Properties predicted by machine learning for known or invented materials

ZrSnSb (zirconium tin antimonide) (P4/nmm, tetragonal), (001) facet by an ML model of the study of adsorption in HSE06+D4 (starting from r2SCAN's structures) → O adsorption energy (HSE06+D4) 0.13 eV
PdBr3 (palladium bromide) (P6_3/mcm, hexagonal), (10-10) facet by an ML model of the study of adsorption in HSE06+D4 (starting from r2SCAN's structures) → adsorption energy E_ads of CO calculated using HSE06 with the D4 dispersion correction -0.18 eV
La2CuAsS5 (Cmc21), (010) surface by an ML model of the study of adsorption in HSE06 (starting from r2SCAN's structures) → ΔE_ads(CO) at the HSE06 level -0.35 eV
Be2Ga10BC8 (100) surface (Pma2, orthorhombic) by an ML model of the study of adsorption in HSE06+D4 (starting from r2SCAN's structures) → adsorption energy E_ads of CO calculated using HSE06 with the D4 dispersion correction -1.11 eV